Predictions of a model fitted to DFT for real and hypothetical materials (not first-principles results).

Crystal & Space group & Case & Method & Energy cost of swapping two nearby atoms [eV] \\
\hline
tetragonal AlTi$_4$Sb$_2$ & #107 & one aluminum and one antimony atom with their lattice sites swapped, charge: 0 & ML-r2SCAN & 0.78 \\
CrSi2-type niobium digermanide & - & one germanium and one niobium atom with their lattice sites swapped, charge: 0 & ML-r2SCAN & 4.03 \\
orthorhombic B$_4$O$_3$N$_2$ & #43 & one oxygen and one nitrogen atom with their lattice sites swapped, charge: 0 & ML-r²SCAN+rVV10 & 0.89 \\
monoclinic Nb$_2$PtO$_6$ & #15 & one niobium and one platinum atom with their lattice sites swapped, charge: 0 & ML-r2SCAN & 3.33 \\
hexagonal CrHfSi$_2$ & #194 & one chromium and one hafnium atom with their lattice sites swapped, charge: 0 & ML-r2SCAN & 2.09 \\
cubic MoCaSr$_2$O$_6$ & #225 & one strontium and one calcium atom with their lattice sites swapped, charge: 0 & ML-r2SCAN & 1.38 \\
monoclinic HfAu$_2$Te$_3$ & #12 & one gold and one hafnium atom with their lattice sites swapped, charge: 0 & ML-r2SCAN & 1.80 \\
hexagonal Cr$_{24}$Ti$_{16}$As$_2$N$_3$ & #176 & one chromium and one nitrogen atom with their lattice sites swapped, charge: 0 & ML-r2SCAN & 3.28 \\
tetragonal Hg$_3$Rb$_{10}$Cl$_{16}$ & #87 & one mercury and one rubidium atom with their lattice sites swapped, charge: 0 & ML-r²SCAN+rVV10 & 1.38 \\
tetragonal NiIn$_4$P & #124 & one nickel and one indium atom with their lattice sites swapped, charge: 0 & ML-r2SCAN & 1.57 \\
hexagonal SiSn$_2$ & #180 & one tin and one silicon atom with their lattice sites swapped, charge: 0 & ML-r2SCAN & 0.16 \\
monoclinic nickel(II) tellurite & #7 & one nickel and one tellurium atom with their lattice sites swapped, charge: 0 & ML-r2SCAN & 2.95 \\
monoclinic TiO$_4$Se & #14 & one titanium and one selenium atom with their lattice sites swapped, charge: 0 & ML-r2SCAN & 1.67 \\
orthorhombic NbSc$_2$Y$_3$AsC$_3$ & #63 & one yttrium and one carbon atom with their lattice sites swapped, charge: 0 & ML-r2SCAN & 6.08 \\
Na3Y3ZrS8 & R-3m & Zr and Y on each other's sites, charge: 0 & ML-r²SCAN+rVV10 & 0.44 \\
monoclinic Mg$_5$Ge$_4$ & #12 & one magnesium and one germanium atom with their lattice sites swapped, charge: 0 & ML-r2SCAN & 1.16 \\